Zn0.125Cd0.875S0.5625Te0.4375/In0.8125Al0.1875As0.9375P0.0625 heterojunction on a (001) GaSb substrate by ML-HSE06 + spin-orbit coupling (remark: this method failed a lab check) => conduction-band edge of In0.8125Al0.1875As0.9375P0.0625 above that of Zn0.125Cd0.875S0.5625Te0.4375 -0.32 eV
orthorhombic LaPd2Zn (space group Pnma) by ML-DFT-HSE06 => predicted energy gap 0.00 eV
amorphous 28Al2O3·27.2Y2O3·40SiO2·4.8Ta2O5 by ML-DFT-r2SCAN (remark: a learned potential made the glass) => E_form -3.31 eV/atom
monoclinic TlZn5Cl11 (space group C2/m), Tl interstitial migration, ion charge: 1, path: the easiest by ML-r2SCAN+rVV10 on a learned potential's paths => migration energy barrier 0.57 eV
strontium in nickel at 500 K by ML-DFT-r2SCAN => free energy of grain boundary segregation -2.21 eV
Fm-3m CoSi2(111) on Fm-3m RbCl(110) by ML-r2SCAN+rVV10 with HSE06 band edges (remark: this method failed a lab check) => Ec − EF at the interface 3.17 eV
tetragonal ordered Mg0.4Cd0.6Se (space group I-4m2), Cd self-interstitial (Cd_i) by ML-r2SCAN+rVV10 with HSE06 band edges (remark: further charges may be stable) => (+1/0) defect level above the top of the valence band 2.13 eV
ScMgB (space group P-3m1), (01-12) surface by ML-DFT-r2SCAN => electron work function 3.40 eV
orthorhombic La2Ga3Si3IrPt3 (space group Cmcm) by ML-DFT-r2SCAN => predicted energy gap 0.00 eV
orthorhombic NaAgSiF6 (space group Pnma) by ML-DFT-r2SCAN => effective mass (holes) 19.4 m0
tetragonal Sr3YAg4(101) (space group P4/mmm) by ML-DFT-r2SCAN => γ_surf 0.67 J m-2
orthorhombic HfSi(001)/monoclinic TaON(11-1) junction by ML-r2SCAN+rVV10 (remark: this method failed a lab check) => work of separation 2.02 J m-2